Learned estimates of DFT results for possibly hypothetical materials (not calculations)

[ML-DFT-r2SCAN] Tc4Os2CN in P-6m2, no. 187 (remark: without LO-TO splitting): ω_max(Γ) = 571 1/cm
[ML-DFT-r2SCAN] LaBO3 in P-1, no. 2 (remark: without LO-TO splitting): ω_max(Γ) = 1341 1/cm
[ML-DFT-r2SCAN] KRuO2 in P2_1/c, no. 14 (remark: without LO-TO splitting): ω_max(Γ) = 732 1/cm
[ML-r²SCAN+rVV10] InCSO3F3 in P-1, no. 2 (remark: without LO-TO splitting): ω_max(Γ) = 1478 1/cm
[ML-r²SCAN+rVV10] LiAl2CuGeS6 in P3m1, no. 156 (remark: without LO-TO splitting): ω_max(Γ) = 475 1/cm
[ML-DFT-r2SCAN] DyMgTi4Co2Ir2 in P-3m1 (remark: without LO-TO splitting): ω_max(Γ) = 326 1/cm
[ML-r²SCAN+rVV10] NbSbS5 in Fdd2, no. 43 (remark: without LO-TO splitting): ω_max(Γ) = 479 1/cm
[ML-DFT-r2SCAN] CrWN2 in Pnma, no. 62 (remark: without LO-TO splitting): ω_max(Γ) = 720 1/cm
[ML-DFT-r2SCAN] Be3Zn4HgTe8 in Pmn2_1, no. 31 (remark: without LO-TO splitting): ω_max(Γ) = 464 1/cm
[ML-r²SCAN+rVV10] GeS2 in P6_3mc, no. 186 (remark: without LO-TO splitting): ω_max(Γ) = 399 1/cm
[ML-DFT-r2SCAN] LaFe6Al6 in C2/m (remark: without LO-TO splitting): ω_max(Γ) = 374 1/cm
[ML-DFT-r2SCAN] Sc3ZnN in Cmcm, no. 63 (remark: without LO-TO splitting): ω_max(Γ) = 466 1/cm
[ML-DFT-r2SCAN] Gd2SeS2 in Cm, no. 8 (remark: without LO-TO splitting): ω_max(Γ) = 280 1/cm
[ML-DFT-r2SCAN] Y2Ge2O7 in Fd-3m (remark: without LO-TO splitting): ω_max(Γ) = 757 1/cm
[ML-DFT-r2SCAN] Ag3BiS3 in R3c, no. 161 (remark: without LO-TO splitting): ω_max(Γ) = 308 1/cm
[ML-r²SCAN+U] Mg7Ni2Mn7O16 in P-42m, no. 111 (remark: without LO-TO splitting): ω_max(Γ) = 576 1/cm